| Crystal | Space group | System | Theory | Remark | Result |
|---|---|---|---|---|---|
| CsBrO3 | R3m | - | ML-r2SCAN+rVV10 | - | bulk modulus B 24 GPa |
| Y2SiS | No. 141 | neutral sulfur vacancy defect (VS), at the S-rich extreme | ML-HSE06 | - | E_form 4.9 eV |
| monolayer arsenene on CoSi2(111) | - | - | ML-r2SCAN+rVV10 with HSE06 band edges | this method failed a lab check | electron injection barrier 0.8 eV |
| Hf3GeO8 | P-43m | - | ML-r²SCAN | without LO-TO splitting | highest optical phonon frequency at Γ 776 cm⁻¹ |
| HfNb/a-ZrO2 interface, interfacial oxygen 2 nm⁻² | - | - | ML-r²SCAN | a learned potential made the glass; this method failed a lab check | metal gate effective work function 3.7 eV |
| ScNiF5 | P42212 | - | ML-r2SCAN+U | - | heat of formation -3.4 eV/atom |
| Hf4SbN(10-11) surface | No. 166 | - | ML-r²SCAN | - | surface formation energy 1.6 J/m^2 |
| Ti2Pd3 on Ge(001) | - | - | ML-r2SCAN with HSE06 band edges | this method failed a lab check | electron injection barrier 0.5 eV |
| hexagonal Sm(0001)/cubic Rb2S(111) contact, coincidence cell 2 | - | - | ML-r2SCAN+rVV10 with HSE06 band edges | this method failed a lab check; 4f levels left out | electron injection barrier 0.0 eV |
| amorphous Ge0.71Ca0.29O1.06N0.433 | - | - | ML-r2SCAN+rVV10 | a learned potential made the glass | E 83 GPa |
| Sr2AuSi3 | No. 69 | paired Sr-on-Au and Au-on-Sr antisites, charge: 0 | ML-r²SCAN | - | total energy change on exchanging the positions of two nearby atoms 4.5 eV |
| copper containing dissolved mercury at 450 kelvin | - | - | ML-r²SCAN | - | grain boundary segregation free energy -0.5 eV |
| amorphous Al80Bi11Ir9 oxynitride with 50% N | - | - | ML-r2SCAN+rVV10 | a learned potential made the glass | material density 4.7 g/cm^3 |
| Pb8Sn15VO39P | Pm | - | ML-r2SCANh | - | estimated band gap 2.8 eV |
| Al4Cu5Pt3 | No. 6 | - | ML-r²SCAN | - | estimated band gap 0.0 eV |
| WOs | No. 65 | - | ML-r²SCAN | - | electron-phonon resistivity at 300 K 15 μΩ cm |